Estimates, from a fitted model

# ML-estimated bulk modulus [GPa]; ML-estimated enthalpy of formation from the elements [eV/atom]; ML-estimated average atomic volume [Å^3]; ML-estimated Debye temperature Θ_D [K]
InDyO3: 170 -2.92 14.0 410
Dy2Al4O9: 190 -3.63 10.7 660
GdSeClO4: 50 -2.02 17.5 280
ZrCa2: 30 0.03 34 230
MnAl2Te4: 33 -0.60 31 200
YbSrC4N7 (P63mc): 65 -0.59 13.7 370
CoGdO3: 180 -2.59 10.5 460
Ni0.93Zn0.07O: 190 -1.27 9.2 590
Ba3NbMo0.48W0.52O8.5 (R-3m): 80 -2.99 14.9 340
LaZn0.88Ga0.12O3: 140 -2.79 12.7 410
AgCuZnF5: 62 -1.94 12.4 290
W0.2Mo0.8C: 370 -0.22 10.3 750
Au2AlY: 110 -0.80 19.2 170
Ge0.58Sn0.42Te: 33 -0.26 29 180
AlAs2: 63 -0.37 21 340
WZrO4: 220 -2.85 11.2 520
Sb3TeBr: 31 -0.20 32 160
ReGe2: 180 -0.03 15.1 420
Fe2Ba3F12: 49 -3.45 15.1 300
PtRbAs3: 46 -0.49 25 210
Rh4SiC4: 220 -0.02 11.3 430
MgGeP2: 71 -0.41 22 400
Ti3Si0.48Ge0.52C2: 170 -0.90 12.1 730
Zn1.86Co0.06Ti1.04O4 (Fd-3m): 170 -2.46 10.7 520
Nd2Os2O7: 180 -2.39 12.6 420
Bi2Co2Sr2O: 63 -0.96 23 200
Pr2Si5Rh3: 140 -0.96 16.9 380
S2P: 13 -0.31 24 210
NdPS3 (R-3): 48 -1.39 23 260
MnMg6S8: 71 -1.56 19.1 450
Co22Ta: 190 -0.01 11.4 430
TmY: 43 -0.08 31 200